Machine-learning estimates for known or invented materials (not simulated directly):

Y15Sc5Ge8Br27Cl9 (P1) was studied in ML-HSE06 hybrid DFT, where its estimated band gap E_g equals 0.83 eV. La10Ti6Ga12O45 (C2/m) was studied in ML-r2SCAN meta-GGA, where its modulus of rigidity (G) equals 81 GPa. a-Mg0.6Ga0.4O1.2 deposited on monolayer MoTe2 was studied in ML-r2SCAN with hybrid band edges (remark: a learned potential made the glass; this method failed a lab check), where its CBO (insulator relative to the semiconductor) equals 1.38 eV. Within ML-r2SCAN meta-GGA, a neutral missing O atom in Sr2IrO4 (distrontium iridium tetroxide) (I4/mmm) (oxygen chemical potential at its upper limit) is found to have an E_f of 3.15 eV. Within ML-r2SCAN meta-GGA, Li3CoH6 (C2/m) is found to have an electron effective mass m* of 0.81 m_e. CaZr5Sc5CdBi6 (P63/mcm) was studied in ML-r2SCAN meta-GGA, where its ω_p equals 2.16 eV. Within ML-r2SCAN+rVV10, Nd2OSe2 (C2/m) is found to have an isotopically pure average lattice thermal conductivity at 300 K (r2SCAN, BTE) of 3.7 W/(m·K). Within ML-r2SCAN+rVV10 with HSE06 band edges, monolayer SnS in contact with Mo(110) (remark: this method failed a lab check) is found to have an n-type Schottky barrier of 0.88 eV. Ge2SeBr2 (R-3m) was studied in ML-r2SCAN+rVV10, where its effective hole mass equals 0.58 m_e. Within ML-r2SCAN and r2SCAN+rVV10, W2Se3S (P-6m2) is found to have an electronic dielectric constant of 11.7. ScZr17Be6Ga2Si28O3 (Amm2) was studied in ML-DFT-LDA, where its estimated band gap E_g equals 0.00 eV. Within ML-r2SCAN+rVV10, amorphous B2O3-Ta2O5 (molar ratio 81:19) (remark: a learned potential made the glass) is found to have a tensile modulus of 45.0 GPa.